Machine-learning estimates for materials that may not exist (not simulated directly):

[ML-r2SCAN+rVV10] RuSe2 bilayer (space group No. 160) (remark: this method failed a lab check): energy per unit area required to separate the layers = 0.435 J/m²
[ML-r2SCAN+rVV10] bilayer of TaCo2Te2 (remark: this method failed a lab check): energy per unit area required to separate the layers = 0.378 J/m²
[ML-r2SCAN+rVV10] bilayer of Ti2PdS6 (remark: this method failed a lab check): energy per unit area required to separate the layers = 0.330 J/m²
[ML-r2SCAN+rVV10] bilayer of OsVSe4 (remark: this method failed a lab check): energy per unit area required to separate the layers = 0.368 J/m²
[ML-r2SCAN+rVV10] bilayer AgIO3 (remark: this method failed a lab check): energy per unit area required to separate the layers = 0.739 J/m²
[ML-r2SCAN+rVV10] bilayer Ti2SbTe2 (remark: this method failed a lab check): energy per unit area required to separate the layers = 0.382 J/m²
[ML-r2SCAN+rVV10] bilayer GeTe (remark: this method failed a lab check): energy per unit area required to separate the layers = 0.343 J/m²
[ML-r2SCAN+rVV10] bilayer of AgNiP2Se6 (remark: this method failed a lab check): energy per unit area required to separate the layers = 0.280 J/m²
[ML-r2SCAN+rVV10] bilayer of Ag2Cl(OF)3 (remark: this method failed a lab check): energy per unit area required to separate the layers = 0.304 J/m²
[ML-r2SCAN+rVV10] bilayer V2Te3 (remark: this method failed a lab check): energy per unit area required to separate the layers = 0.343 J/m²
[ML-r2SCAN+rVV10] bilayer of TiVS4 (remark: this method failed a lab check): energy per unit area required to separate the layers = 0.344 J/m²
[ML-r2SCAN+rVV10] InS bilayer (space group No. 194) (remark: this method failed a lab check): energy per unit area required to separate the layers = 0.244 J/m²
[ML-r2SCAN+rVV10] bilayer of Nb3TeI7 (remark: this method failed a lab check): energy per unit area required to separate the layers = 0.259 J/m²
[ML-r2SCAN+rVV10] bilayer of ZrTeSe (remark: this method failed a lab check): energy per unit area required to separate the layers = 0.295 J/m²
[ML-r2SCAN+rVV10] bilayer of MoCu2Sb4 (remark: this method failed a lab check): energy per unit area required to separate the layers = 0.419 J/m²
[ML-r2SCAN+rVV10] bilayer VS2Cl2 (remark: this method failed a lab check): energy per unit area required to separate the layers = 0.223 J/m²